Within ML-r2SCAN+rVV10, the RhTe$_2$/ML MoSSe (Se side down) junction is found to have a unrelaxed work of separation of 0.32 J/m².

ScRh3 on N-terminated diamond(111) was studied in ML-r2SCAN with HSE06 band edges (remark: this method failed a lab check), where its electron barrier equals 1.54 eV.

a cubic Ni(100) contact to rhombohedral ScAlCO(01$\bar{1}$2) was studied in ML-r2SCAN+rVV10 with HSE06 band edges (remark: this method failed a lab check), where its electron barrier equals 0.76 eV.

Within an ML model of a dielectric-dependent hybrid with spin–orbit coupling, the CaGe$_{0.5}$Sn$_{0.5}$O$_3$/BaTiO$_3$ heterojunction, coherently strained to (001)-oriented LaAl$_{0.5}$Ga$_{0.5}$O$_3$ (remark: this method failed a lab check) is found to have an electron barrier from the first layer into the second of -0.75 eV.

Within ML-DD-r2SCANH with spin-orbit coupling, Ag7Bi13Te21Se2 (Fmmm) is found to have an estimated band gap of 0.21 eV.

the Nb$_3$C(001) surface (Pmn2$_1$) was studied in ML-r2SCAN+rVV10, where its work function equals 3.75 eV.

Si$_{14}$B$_{63}$N$_{13}$H$_{10}$ glass (at.%, mass density 2.615 g cm⁻³) was studied in ML-r²SCAN (remark: a learned potential made the glass), where its static dielectric constant equals 16.1.

2L-BaC$_4$H$_2$O$_4$(H$_2$O)$_2$ was studied in ML-r2SCAN+rVV10 (remark: this method failed a lab check), where its work of separation equals 0.413 J/m².

barium manganite (R$\bar{3}$) was studied in ML-r2SCAN, quasi-harmonic to first order, where its mean linear thermal expansion at 300 K by r2SCAN equals 9.5 10⁻⁶/K.

Within ML-r²SCAN, the Be$_2$Zr$_3$O$_8$(20$\bar{1}$) surface (C2) is found to have an ionization energy of 7.09 eV.

Within ML-HSE, a native P interstitial (P$_{i}$) in FeCu$_3$Si$_8$P$_{12}$ (P1) (remark: further charges may be stable) is found to have a transition level above valence band (+1/0) of 0.68 eV.

Within ML-LDA, ScCuZn$_5$ (P4/mmm) is found to have a bulk modulus of 106 GPa.

Within ML-r2SCAN+rVV10, Ca$_3$Zr$_2$S$_7$ (C2/m) is found to have a shear modulus of 32.0 GPa.

the titanium disulfide(110) surface (I$\bar{4}$2d) (from the bulk band edges) was studied in ML-r²SCAN, where its ionization energy equals 6.88 eV.

Within ML-r2SCAN+rVV10, HfC(110) (rock salt structure) covered by TiN(001) (remark: this method failed a lab check) is found to have a work of separation of 2.92 J/m².

Within ML-r²SCAN, Pd$_3$BiSb (C2/m) is found to have an estimated band gap of 0.00 eV.